| Crystal | Space group | System | Method | Remark | Ionization potential (IP) [eV] |
|---|---|---|---|---|---|
| NaCaHgInS4(110) surface | Pc | - | ML-GGA-PBEsol | - | 5.61 |
| CrF3 | Pnma | (001) surface | ML-r2SCAN+rVV10 | - | 7.78 |
| Ca3BAs3(2-10) surface | P1 | - | ML-r2SCAN+rVV10 | - | 3.96 |
| SrMn7FeGe7O16 | R-3m | (0001) surface | ML-r2SCAN+U | - | 4.44 |
| Na4Hf5O12 | P-1 | (001) surface | ML-r²SCAN | - | 5.35 |
| C6H5O4F3(010) surface | P21/c | - | ML-r2SCAN+rVV10 | - | 6.85 |
| Tb3CuSnSe7 | P63 | (10-10) surface | ML-r²SCAN | 4f levels left out | 5.66 |
| CdBi3O4SeCl | P4/nmm | (001) surface | ML-r²SCAN | - | 6.09 |